Surrogate-model predictions

Task: estimate the ML-r2SCAN+rVV10 result for tetragonal WSi2(001) deposited on orthorhombic Cs2P3(001) (remark: this method failed a lab check: work of separation).
Answer: work of separation 0.38 J/m²